the interface of In$_{0.1875}$Al$_{0.125}$Ga$_{0.6875}$As with In$_{0.1875}$Ga$_{0.8125}$As$_{0.3125}$P$_{0.6875}$, pseudomorphic on GaAs(001) was studied in ML-HSE06 + spin-orbit coupling (remark: this method failed a lab check), where its hole barrier from the first layer into the second equals 0.26 eV.
Within ML-r²SCAN+rVV10, Cd$_2$SbAs$_2$F (space group C2/c) is found to have a shear modulus of 18.0 GPa.
amorphous Sn5Se72S23 was studied in ML-r²SCAN+rVV10 (remark: a learned potential made the glass), where its density equals 3.82 g/cm³.
Within ML-r²SCAN and r²SCAN+rVV10, NaSmIn$_3$CuTe$_4$S$_3$ (space group R-3m) is found to have a static dielectric constant of 16.0.
the (01-11) La$_2$Ta$_7$Ti$_4$Fe$_7$O$_{39}$ surface (space group P3m1) was studied in ML-r2SCAN, where its surface energy equals 1.08 J/m2.
Tl and Sc on each other's sites in TlSc3S5 (space group P21/m) (charge: 0) was studied in ML-r²SCAN+rVV10, where its energy to exchange two nearby atoms equals 1.90 eV.
Within ML-r2SCAN, amorphous W39Mo49N12 (remark: a learned potential made the glass; the modulus is about 15% above a fully relaxed glass's) is found to have a Young's modulus of 209 GPa.
HfS$_2$ monolayer/In (001) was studied in ML-r²SCAN+rVV10 with HSE06 band edges (remark: this method failed a lab check), where its electron barrier equals 0.27 eV.
Within ML-r2SCAN, a neutral C vacancy in Ta6C5 (space group C2/m) (C-rich) is found to have a formation energy of 1.20 eV.
ZnGa$_2$TiO$_6$ (space group C2/m) was studied in ML-r2SCAN, where its static dielectric constant equals 22.3.
Within ML-r2SCAN, a-Al$_2$O$_3$ covered by crystalline NbC, with 2 O/nm² at the interface (remark: a learned potential made the glass; this method failed a lab check) is found to have an effective work function of 5.26 eV.
BaCa$_3$SiN$_4$ (space group I4$_1$/a) was studied in ML-r2SCAN, where its hole mass equals 4.1 m_e.
the interface of Zn$_{0.6875}$Mg$_{0.3125}$S$_{0.1875}$Se$_{0.8125}$ with GaSb, pseudomorphic on InP(001) was studied in ML-HSE06 + spin-orbit coupling (remark: this method failed a lab check), where its electron barrier from the first layer into the second equals 0.21 eV.
the 3C-SiC (001)–RhTe interface was studied in ML-r²SCAN with HSE06 band edges (remark: this method failed a lab check), where its electron barrier equals 0.56 eV.
Within ML-r2SCAN, K$_9$Th$_2$Tl$_3$O$_{12}$ (space group R-3) is found to have a formation energy of -1.91 eV/atom.
Within ML-r²SCAN+rVV10, Rb$_2$Li$_2$NpSe$_4$ (space group Cc) is found to have an electron effective mass of 10.2 m_e.